Neural-network predictions for real and hypothetical materials (not simulated directly):

Calculations on Tl₅RbCl₆ (thallium rubidium chloride) in C2/m, No. 12 with ML-r²SCAN+rVV10 yield a hole mass of 0.91 m_e.
With ML-HSE, we obtain for the (2 1 0) surface plane of Ba₂Sr₂Bi₂O (barium strontium bismuth oxide) in I4/mmm, No. 139 (from the bulk band edges) an ionization energy of 3.27 eV.
Calculations on Sc₄BiPTe₂ in P2/m, No. 10 with ML-r²SCAN+rVV10 yield an energy of formation of -1.32 eV/atom.
With ML-r²SCAN+rVV10, we obtain for amorphous In65Sn19Zn16 oxide (remark: a learned potential made the glass) a density of 6.70 g/cm³.
Calculations on a dilute Mo dopant in gold (Au) with ML-r²SCAN yield a heat of solution from its element of 1.35 eV.
Calculations on monoclinic vanadium tetrasulfide (111̄) contacted by cubic cobalt disilicide (110) with ML-r²SCAN+rVV10 with HSE06 band edges (remark: this method failed a lab check) yield an electron barrier of 1.12 eV.
With ML-r²SCAN, we obtain for vanadium dihydride/AlGaSb₂(001) an interface energy of 1.08 J/m².
With ML-r²SCAN, we obtain for Na₂Sr₃NbSn₂F₂₀ in P1, No. 1 (evaluated at temperature T = 300 K) an isotopically pure lattice thermal conductivity of 0.93 W/(m K).
With ML-r²SCAN+rVV10 on a learned potential's paths, we obtain for indium vacancy migration in InGaS₃ (indium gallium sulfide) in Pnma, No. 62 (ion charge: 3, path: the easiest) a migration barrier of 1.20 eV.
With ML-r²SCAN+rVV10, we obtain for Si₂Bi₄TePt₄S₁₄ in Cm, No. 8 a predicted band gap of 0.59 eV.
With ML-r²SCAN+rVV10, we obtain for the (010) surface of Ba2CaB2P4 in C2/m (from the bulk band edges) an ionization energy of 3.70 eV.
With ML-r²SCAN on a learned potential's paths, we obtain for Tcᵢ migration in TiTcFeSb (titanium technetium iron antimonide) in F4̄3m, No. 216 (ion charge: 2, path: the easiest) a migration barrier of 0.75 eV.